ML-r2SCAN + SOC predicts that RbPO3 [P21/c, monoclinic] has a SOC-induced spin-splitting parameter α (conduction band) of 0.0000 eV Å.
ML-r2SCAN + SOC gives Nb2N3F [C2/m] a SOC-induced spin-splitting parameter α (conduction band) of 0.0000 eV Å.
ML-r2SCAN + SOC gives Ba2Sr9Te2S3O24 [R-3, rhombohedral] a SOC-induced spin-splitting parameter α (conduction band) of 0.0000 eV Å.
ML-r2SCAN + SOC gives Fr15Cs5Sb3P9 [I4/m, tetragonal] a SOC-induced spin-splitting parameter α (conduction band) of 0.0000 eV Å.
ML-r2SCAN + SOC gives C24H36V2O6S2 [P-1, triclinic] a SOC-induced spin-splitting parameter α (conduction band) of 0.0000 eV Å.
ML-r2SCAN + SOC gives Rb5HfAs3 [Pnma, orthorhombic] a SOC-induced spin-splitting parameter α (conduction band) of 0.0000 eV Å.
ML-r2SCAN + SOC gives HfSn2O6 [P42/mnm, tetragonal] a SOC-induced spin-splitting parameter α (conduction band) of 0.0000 eV Å.
ML-r2SCAN + SOC gives C13H16O4S2 [P21, monoclinic] a SOC-induced spin-splitting parameter α (conduction band) of 0.0191 eV Å.
ML-r2SCAN + SOC predicts that SrHgGeS4 [Ama2, orthorhombic] has a SOC-induced spin-splitting parameter α (conduction band) of 0.0796 eV Å.
ML-r2SCAN + SOC gives KRb2SnGeCl7 [C2/m, monoclinic] a SOC-induced spin-splitting parameter α (conduction band) of 0.0000 eV Å.
ML-r2SCAN + SOC gives Ba3UO6 [R-3, rhombohedral] a SOC-induced spin-splitting parameter α (conduction band) of 0.0000 eV Å.
ML-r2SCAN + SOC gives Mg2CdSb6 [I4122, tetragonal] a SOC-induced spin-splitting parameter α (conduction band) of 0.1738 eV Å.